Estimated by a model fitted to DFT

compound; symmetry; case; theory; result
bixbyite In2O3; Ia-3; Ge on the In sublattice next to the Ge-on-In substitution; ML-predicted HSE06; neutral complex dissociation energy -0.3 eV
monoclinic HfO2; -; P in place of one O atom paired with Sn on the Hf site; ML-estimated HSE06; binding energy (positive if they attract) (P_O(-1) + Sn_Hf(0) → P_O–Sn_Hf(-1)) 0.83 eV
3C-SiC; F-43m; substitutional Al on the C sublattice next to substitutional Al on the Si sublattice; ML-HSE06; complex binding energy for total charge -1 0.32 eV
rock-salt MgO; -; nearest-neighbor pair of a Sc atom occupying a Mg site and a Ga atom occupying an O site; ML-HSE06; binding energy of the pair in charge state -1 0.84 eV
alpha-quartz SiO2; -; nearest-neighbor pair of a vacancy on the Si site and a C atom occupying an O site; estimated HSE06; binding energy (positive if they attract) (Fermi level at the conduction band's bottom) -3.27 eV
wurtzite GaN; -; F_i interstitial beside As replacing a N atom; surrogate HSE06; binding energy of the +1 complex 1.21 eV
rhombohedral LaAlO3; R-3c; Na substituting for Al with the La monovacancy as its nearest neighbour; ML-estimated HSE06; fixed-charge binding energy (q = -3) 1.17 eV
silicon; -; Ag_Si-Te_Si pair; surrogate HSE06; binding energy (positive if they attract) (Ag_Si(0) + Te_Si(+1) → Ag_Si–Te_Si(+1)) 1.68 eV
wurtzite ZnO; P63mc; substitutional In on the Zn site paired with an extra Na atom between lattice sites at nearest-neighbour distance; ML-estimated HSE06; binding energy at E_F = mid-gap -0.48 eV
β-Ga2O3; -; fluorine in place of one oxygen atom paired with rhenium on the gallium site; ML-predicted HSE06; energy gain upon F_O(+1) + Re_Ga(+3) → F_O–Re_Ga(+4) -1.36 eV
Ge-I; -; complex formed by a lattice vacancy and an interstitial vanadium atom; ML-predicted hybrid DFT (HSE06); binding energy for V_Ge′′ + vanadiumᵢ• ⇌ (V_Ge–vanadiumᵢ)′ (positive means attraction) 2.65 eV
Hf0.5Zr0.5O2 in hafnia's polar orthorhombic form, with Hf and Zr in alternate (001) planes; -; nearest-neighbor pair of Ga replacing a Hf atom and Ca at a Hf site; estimated HSE06; energy lowering upon pairing, Ca_Hf(-2) + Ga_Hf(-1) → Ca_Hf–Ga_Hf(-3) -0.13 eV
tetragonal SrTiO3; -; Fe on Ti's site next to Nb on Sr's site; estimated HSE06; complex binding energy for total charge +2 0.21 eV
wurtzite AlN; -; nearest-neighbour configuration of Ti occupying one Al site and I occupying one N site; surrogate HSE06; fixed-charge binding energy (q = +3) -0.85 eV
zinc-blende GaAs; -; hafnium in place of one gallium atom paired with silicon substituting for arsenic; estimated HSE06; binding energy of the pair in charge state 0 0.41 eV
monoclinic ZrO2; -; first-neighbour pair formed by one F atom in an interstitial position and one N atom in an interstitial position; ML-HSE06; reaction energy gain for F_i(-1) + N_i(+2) → F_i–N_i(+1) 1.15 eV
α-Al2O3; R-3c; Mg_Al-Li_i pair; surrogate HSE06; reaction energy gain for Mg_Al(-1) + Li_i(+1) → Mg_Al–Li_i(0) 0.59 eV
zinc-blende GaSb; -; Mo_Ga-Zr_Ga pair; estimated HSE06; complex binding energy, Mo_Ga(-1) + Zr_Ga(+1) → Mo_Ga–Zr_Ga(0) 0.35 eV
α-quartz GeO2; P3121; single Zr atom replacing Ge and a single Y atom replacing Ge on neighbouring sites; ML-HSE06; binding energy (attraction positive) for Y_Ge(+1) + Zr_Ge(0) → Y_Ge–Zr_Ge(+1) 0.7 eV
beta-Si3N4; -; substitutional Re on the Si site as a nearest neighbour of the H_i defect; surrogate HSE06; fixed-charge binding energy (q = +1) 0.49 eV
zinc-blende ZnTe; -; nearest-neighbor pair of Li replacing a Zn atom and a Cl atom occupying a Te site; ML-predicted HSE06; binding energy (positive if they attract) (Cl_Te(+1) + Li_Zn(-1) → Cl_Te–Li_Zn(0)) 0.86 eV
diamond (C); -; V_C-Na_i pair; ML-estimated HSE06; binding energy (positive if they attract) (Fermi level at the conduction band's bottom) 6.68 eV
bulk 2H-MoS2; -; Ca on Mo's site next to Ti on Mo's site; ML-predicted HSE06; binding energy (positive if they attract) (Ca_Mo(-2) + Ti_Mo(-1) → Ca_Mo–Ti_Mo(-3)) -0.5 eV
α-BeO; -; interstitial Co next to interstitial Ni; surrogate HSE06; association energy for Co_i(-1) + Ni_i(-2) → Co_i–Ni_i(-3) 0.43 eV